Rough figures, taken from calculations and perturbed at random.

Approximate HSE06 with spin–orbit coupling puts the VBM of GaAs relative to GaP0.875Sb0.125 for the interface of GaAs with GaP0.875Sb0.125, (001) orientation, at the in-plane lattice constant of GaAs at about 0.02 eV.
The approximate HSE06 with spin–orbit coupling functional places the VBM of CdS0.75Se0.25 relative to MgSe0.875Te0.125 for CdS0.75Se0.25/MgSe0.875Te0.125 on InP(001) at about -0.08 eV.
Within approximate HSE06 with spin–orbit coupling, the VBM of In0.875Al0.125As relative to InAs0.125P0.875 for the interface of In0.875Al0.125As with InAs0.125P0.875, (110) orientation, at the in-plane lattice constant of InAs0.125P0.875 comes to 0.52 eV.
In this work, the VBM of In0.1875Al0.8125N relative to AlN for the interface of In0.1875Al0.8125N with AlN, (0001) orientation, at the in-plane lattice constant of AlN (remark: this method failed a lab check: barrier for holes) at the approximate HSE06 with spin–orbit coupling level is 0.67 eV.
Method: approximate dielectric-dependent hybrid with spin–orbit coupling; property: VBM of La0.5Bi0.5Al0.75Sc0.25O3 relative to NaTa0.75Nb0.25O3; structure: the interface of La0.5Bi0.5Al0.75Sc0.25O3 with NaTa0.75Nb0.25O3, (001) orientation, at the in-plane lattice constant of NaTa0.75Nb0.25O3; value: about 0.5 eV.
Q: What is the approximate HSE06 with spin–orbit coupling VBM of Al0.875Ga0.125As relative to Ge for Al0.875Ga0.125As/Ge on Ge(110)? A: about -1.10 eV.
Note that the approximate HSE06 with spin–orbit coupling VBM of In0.5Al0.5As0.6875Sb0.3125 relative to In0.8125Al0.125Ga0.0625As for the interface of In0.5Al0.5As0.6875Sb0.3125 with In0.8125Al0.125Ga0.0625As, (001) orientation, at the in-plane lattice constant of InAs is 0.21 eV.
Checked the approximate HSE06 with spin–orbit coupling VBM of AlAs0.3125Sb0.6875 relative to In0.0625Al0.6875Ga0.25Sb for the interface of AlAs0.3125Sb0.6875 with In0.0625Al0.6875Ga0.25Sb, (001) orientation, at the in-plane lattice constant of GaSb and got about -0.27 eV.
The table lists the approximate dielectric-dependent hybrid with spin–orbit coupling VBM of PbHf0.75Ti0.25O3 relative to LaSc0.75Y0.25O3 for the interface of PbHf0.75Ti0.25O3 with LaSc0.75Y0.25O3, (001) orientation, at the in-plane lattice constant of PbHf0.75Ti0.25O3 as about 0.83 eV.
Entry for the interface of CaZrO3 with La0.5Y0.5InO3, (001) orientation, at the in-plane lattice constant of La0.5Y0.5InO3: approximate dielectric-dependent hybrid with spin–orbit coupling VBM of CaZrO3 relative to La0.5Y0.5InO3 = about -0.55 eV.
